Estimated by a model fitted to DFT

Within surrogate hybrid DFT (HSE06), Pd interstitial migration in HfO2 (hafnium oxide) (Pca21, No. 29) (polar orthorhombic, doubly positive) is found to have a migration barrier of 2.38 eV.
Within surrogate hybrid DFT (HSE06), the Cu-Li pair (Cu_Ge–Li_i) in Ge (germanium) (remark: shallow levels aren't counted) is found to have a (2-/0) transition level above the valence band of 0.3 eV.
As interstitial migration in SnO2 (tin dioxide) (P42/mnm, No. 136) (rutile, singly positive) was studied in ML-predicted hybrid DFT (HSE06), where its migration barrier equals 0.73 eV.
Within surrogate DFT (r2SCAN), Y interstitial migration in Al2O3 (alumina) (C2/m, No. 12) (θ-phase, triply positive) is found to have a migration barrier of 1.32 eV.
Within surrogate hybrid DFT (HSE06), interstitial C next to interstitial O in β-Ga2O3 (C2/m) is found to have a binding energy (energy cost of separating the pair) for (C_i–O_i)′′ formed from C_i^× + O_i′′ of 0.94 eV.
Within ML-estimated DFT (r2SCAN), Ru interstitial migration in GaN (gallium nitride) (singly positive) is found to have a migration barrier of 1.12 eV.
Within estimated DFT (r2SCAN), migration of the Mn_Ti–Va_Ti pair in TiO2 (titanium dioxide) (P42/mnm, No. 136) (rutile, singly negative) is found to have a migration barrier of 1.95 eV.
Within ML-estimated hybrid DFT (HSE06), Au incorporated on the Si sublattice next to a vanadium interstitial defect in zinc-blende silicon carbide is found to have a binding energy (energy cost of separating the pair) for (Au_Si–vanadium_i)^•• formed from Au_Si^× + vanadium_i^•• of 2.34 eV.
Within ML-estimated hybrid DFT (HSE06), the La-Sc pair (La_Mo–Sc_Mo) in 2H-molybdenum disulfide is found to have a binding energy (energy cost of separating the pair) for Fermi level at the valence band maximum of 1.02 eV.
The Be-Cl pair (Be_In–Cl_O) in cubic indium oxide was studied in ML-estimated hybrid DFT (HSE06), where its binding energy (energy cost of separating the pair) for (Be_In–Cl_O)^• formed from Be_In^× + Cl_O^• equals 0.88 eV.
Within ML-estimated DFT (r2SCAN), Cl migration by the vacancy mechanism in La2O3 (P-3m1) (hexagonal, on O's site, paired with a vacancy of O, charge +1) is found to have a migration barrier of 2.7 eV.
Within ML-DFT (r2SCAN), P migration by the interstitial mechanism in SiO2 (P3221) (α-quartz, charge +3) is found to have a migration barrier of 1.2 eV.
The Cl-S pair (Cl_O–S_O) in monoclinic zirconia (P21/c, No. 14) was studied in ML-predicted hybrid DFT (HSE06) (remark: shallow levels aren't counted), where its (0/+) donor level above the valence band equals 4.82 eV.
Within surrogate hybrid DFT (HSE06), the Li-Li pair (Li_Al–Li_i) in AlN (aluminum nitride) is found to have a binding energy (energy cost of separating the pair) for Fermi level in the middle of the gap of 2.01 eV.
The Li-Mg pair (Li_In–Mg_In) in InGaZnO4 (IGZO) (P2/m, No. 10) (atomically ordered alloy) was studied in ML-predicted hybrid DFT (HSE06), where its binding energy (energy cost of separating the pair) for Fermi level at the valence band maximum equals 0.64 eV.
Within ML-estimated hybrid DFT (HSE06), the Ag-Ni pair (Ag_Si–Ni_i) in Si (silicon) (remark: shallow levels aren't counted) is found to have a (-/0) acceptor level above the valence band of 0.69 eV.